ML estimates for real and hypothetical materials:

InGaP (68.75% In)/In0.125Al0.125Ga0.75As interface on GaAs(001)
functional: ML-HSE06 + SOC
remark: this method failed a lab check
barrier height for electrons going from In0.6875Ga0.3125P to In0.125Al0.125Ga0.75As: -0.01 eV

AlAsP (25% P)/AlAsSb (12.5% Sb) interface on In0.375Al0.625As(001)
functional: ML-HSE06 + SOC
remark: this method failed a lab check
barrier height for electrons going from AlAs0.75P0.25 to AlAs0.875Sb0.125: 0.18 eV

In0.375Ga0.625As0.875Sb0.125/In0.9375Al0.0625As0.6875P0.3125 interface on InP(001)
functional: ML-HSE06 + SOC
remark: this method failed a lab check
barrier height for electrons going from In0.375Ga0.625As0.875Sb0.125 to In0.9375Al0.0625As0.6875P0.3125: 0.03 eV

InGaAs (31.25% In)/GaAsP (87.5% P) interface on Si0.25Ge0.75(001)
functional: ML-HSE06 + SOC
remark: this method failed a lab check
barrier height for electrons going from In0.3125Ga0.6875As to GaAs0.125P0.875: 0.35 eV

InAlAs (56.25% In)/In0.125Ga0.875As0.125Sb0.875 interface on In0.625Al0.375As(001)
functional: ML-HSE06 + SOC
remark: this method failed a lab check
barrier height for electrons going from In0.5625Al0.4375As to In0.125Ga0.875As0.125Sb0.875: 0.25 eV

InAlSb (18.75% In)/MgSTe (68.75% Te) interface on InAs(001)
functional: ML-HSE06 + SOC
remark: this method failed a lab check
barrier height for electrons going from In0.1875Al0.8125Sb to MgS0.3125Te0.6875: -0.02 eV

In0.375Al0.25Ga0.375As0.375Sb0.625/In0.875Al0.0625Ga0.0625P on GaSb(110)
functional: ML-HSE06 + SOC
remark: this method failed a lab check
barrier height for electrons going from In0.375Al0.25Ga0.375As0.375Sb0.625 to In0.875Al0.0625Ga0.0625P: -0.42 eV

InGaAs (81.25% In)/AlAs interface on In0.6875Ga0.3125Sb(001)
functional: ML-HSE06 + SOC
remark: this method failed a lab check
barrier height for electrons going from In0.8125Ga0.1875As to AlAs: 0.76 eV

Al0.4375Ga0.5625As0.4375P0.5625/InAlP (75% In) interface on GaAs(110)
functional: ML-HSE06 + SOC
remark: this method failed a lab check
barrier height for electrons going from Al0.4375Ga0.5625As0.4375P0.5625 to In0.75Al0.25P: -0.08 eV

InAlSb (81.25% In)/InGaSb (93.75% In) interface on In0.75Ga0.25Sb(001)
functional: ML-HSE06 + SOC
remark: this method failed a lab check
barrier height for electrons going from In0.8125Al0.1875Sb to In0.9375Ga0.0625Sb: -0.24 eV

CdSSe (81.25% Se)/ZnSe interface on GaSb(001)
functional: ML-HSE06 + SOC
remark: this method failed a lab check
barrier height for electrons going from CdS0.1875Se0.8125 to ZnSe: 0.49 eV

GaAsSb (93.75% Sb)/GaAs interface on In0.5625Ga0.4375Sb(001)
functional: ML-HSE06 + SOC
remark: this method failed a lab check
barrier height for electrons going from GaAs0.0625Sb0.9375 to GaAs: -0.59 eV

InAsSb (12.5% Sb)/InGaSb (18.75% In) interface on GaSb(001)
functional: ML-HSE06 + SOC
remark: this method failed a lab check
barrier height for electrons going from InAs0.875Sb0.125 to In0.1875Ga0.8125Sb: 0.79 eV

InGaAs (68.75% In)/In0.75Al0.25As0.3125P0.6875 interface on InAs(001)
functional: ML-HSE06 + SOC
remark: this method failed a lab check
barrier height for electrons going from In0.6875Ga0.3125As to In0.75Al0.25As0.3125P0.6875: 0.61 eV

InAsP (62.5% P)/HgCdS (6.25% Hg) interface on GaAs(001)
functional: ML-HSE06 + SOC
remark: this method failed a lab check
barrier height for electrons going from InAs0.375P0.625 to Hg0.0625Cd0.9375S: -0.26 eV

GaSb/In0.625Al0.375As0.875P0.125 interface on InP(001)
functional: ML-HSE06 + SOC
remark: this method failed a lab check
barrier height for electrons going from GaSb to In0.625Al0.375As0.875P0.125: -0.49 eV

AlAs0.875P0.125/Ge on Ge(001)
functional: ML-HSE06 + SOC
remark: this method failed a lab check
barrier height for electrons going from AlAs0.875P0.125 to Ge: 0.09 eV

GaPSb (81.25% Sb)/AlAsSb (43.75% Sb) interface on InP(001)
functional: ML-HSE06 + SOC
remark: this method failed a lab check
barrier height for electrons going from GaP0.1875Sb0.8125 to AlAs0.5625Sb0.4375: 0.00 eV

InAlAs (50% In)/InGaP (31.25% In) interface on Zn0.375Cd0.625Se(001)
functional: ML-HSE06 + SOC
remark: this method failed a lab check
barrier height for electrons going from In0.5Al0.5As to In0.3125Ga0.6875P: 0.00 eV

In0.125Al0.875P/AlAs0.5P0.5 on AlP(001)
functional: ML-HSE06 + SOC
remark: this method failed a lab check
barrier height for electrons going from In0.125Al0.875P to AlAs0.5P0.5: 0.00 eV

Si0.40625Ge0.53125Sn0.0625/Ge0.96875Sn0.03125 on Si0.93Ge0.07(110)
functional: ML-HSE06 + SOC
remark: this method failed a lab check
barrier height for electrons going from Si0.40625Ge0.53125Sn0.0625 to Ge0.96875Sn0.03125: 0.10 eV

InGaAs (37.5% In)/In0.5Al0.5As0.875P0.125 interface on InP(001)
functional: ML-HSE06 + SOC
remark: this method failed a lab check
barrier height for electrons going from In0.375Ga0.625As to In0.5Al0.5As0.875P0.125: 0.56 eV

GaAsSb (37.5% Sb)/In0.5625Al0.1875Ga0.25As interface on GaAs(110)
functional: ML-HSE06 + SOC
remark: this method failed a lab check
barrier height for electrons going from GaAs0.625Sb0.375 to In0.5625Al0.1875Ga0.25As: -0.26 eV

ZnO/Al0.0625Ga0.9375N on Al0.1875Ga0.8125N(10−10)
functional: ML-HSE06 + SOC
remark: this method failed a lab check
barrier height for electrons going from ZnO to Al0.0625Ga0.9375N: 0.43 eV

Sn/SiGe (50% Ge) interface on Si0.75Ge0.25(001)
functional: ML-HSE06 + SOC
remark: this method failed a lab check
barrier height for electrons going from Sn to Si0.5Ge0.5: -0.04 eV

GaAsSb (56.25% Sb)/In0.125Al0.0625Ga0.8125As0.5Sb0.5 interface on In0.25Al0.75As(001)
functional: ML-HSE06 + SOC
remark: this method failed a lab check
barrier height for electrons going from GaAs0.4375Sb0.5625 to In0.125Al0.0625Ga0.8125As0.5Sb0.5: -0.05 eV

In0.875Ga0.125P/GaAs0.3125P0.6875 on GaAs(001)
functional: ML-HSE06 + SOC
remark: this method failed a lab check
barrier height for electrons going from In0.875Ga0.125P to GaAs0.3125P0.6875: 0.30 eV

ZnCdSe (68.75% Zn)/AlAsSb (56.25% Sb) interface on AlSb(001)
functional: ML-HSE06 + SOC
remark: this method failed a lab check
barrier height for electrons going from Zn0.6875Cd0.3125Se to AlAs0.4375Sb0.5625: 0.69 eV

In0.125Al0.8125Ga0.0625As0.1875P0.8125/Zn0.9375Cd0.0625S0.8125Te0.1875 on GaAs(110)
functional: ML-HSE06 + SOC
remark: this method failed a lab check
barrier height for electrons going from In0.125Al0.8125Ga0.0625As0.1875P0.8125 to Zn0.9375Cd0.0625S0.8125Te0.1875: -0.12 eV

SiGe (90.625% Ge)/SiGe (21.875% Ge) interface on Si0.125Ge0.875(001)
functional: ML-HSE06 + SOC
remark: this method failed a lab check
barrier height for electrons going from Si0.09375Ge0.90625 to Si0.78125Ge0.21875: -0.61 eV

In0.625Ga0.375As0.875P0.125/In0.625Ga0.375As0.5P0.5 interface on InP(001)
functional: ML-HSE06 + SOC
remark: this method failed a lab check
barrier height for electrons going from In0.625Ga0.375As0.875P0.125 to In0.625Ga0.375As0.5P0.5: 0.19 eV

InAlN (25% In)/In0.25Al0.625Ga0.125N interface on Al0.5Ga0.5N(10−10)
functional: ML-HSE06 + SOC
remark: this method failed a lab check
barrier height for electrons going from In0.25Al0.75N to In0.25Al0.625Ga0.125N: -0.07 eV